Estimated by a model fitted to DFT

[surrogate HSE06] 4H-SiC, Mg on C's site next to Mn on C's site: binding energy of the complex for Fermi level at the conduction band minimum (> 0 is attractive) = -0.3 eV
[ML-estimated HSE06] HfO2 (Pca21), Te on O's site next to Zr on Hf's site: binding energy of the complex for neutral pair from neutral constituents (> 0 is attractive) = 0.12 eV